Approximate values from a learned model for known or invented materials

According to ML-r²SCAN, a (20-21)-oriented surface of MnTa3B8 [P6/mmm] has a surface energy of 2.10 J/m2.
At the ML-r2SCAN+rVV10 with HSE06 band edges level, Pmmn TaNi3(001) on Pnma SrH2(001) (remark: this method failed a lab check) shows an electron barrier of 1.00 eV.
At the ML-r²SCAN level, glassy Hf0.57Nb0.37La0.06O2.16 (remark: a learned potential made the glass) shows a static dielectric constant of 20.5.
At the ML-r²SCAN level, amorphous Co54B23Nb11Ta12 (remark: a learned potential made the glass; the modulus is about 15% above a fully relaxed glass's) shows a Young's modulus of 200 GPa.
At the ML model of an optimally tuned hybrid with spin-orbit coupling level, Cu2ZnSiGe2O8 [R-3] shows a predicted band gap of 3.23 eV.
According to ML-r²SCAN, Ta19C20 [I4/m] has a predicted band gap of 0.00 eV.
According to ML-r2SCAN+rVV10, amorphous Si50Ca26Zr13La11 oxynitride with 42% N (remark: a learned potential made the glass) has a Young's modulus of 108 GPa.
According to ML-r²SCAN, Sn4LiSe5 [C2/m] has a plasma frequency of 2.78 eV.
At the ML-HSE06 + spin-orbit coupling level, the InxGa1−xAs (x = 0.4375)–ZnxMg1−xS (x = 0.3125) heterointerface grown on Cd0.75Mg0.25Se(110) (remark: this method failed a lab check) shows an electron barrier from the first layer into the second of 0.87 eV.
At the ML-HSE level, BeMnO3 [R-3c] shows a static permittivity of 18.0.
According to ML-HSE, GaBeSiP3 [Cc] has a predicted band gap of 1.94 eV.
At the ML model of a dielectric-dependent hybrid + spin-orbit coupling level, K0.5Ag0.5Nb0.75Sb0.25O3/CaSnO3 on KNbO3(001) (remark: this method failed a lab check) shows an electron barrier from the first layer into the second of 1.02 eV.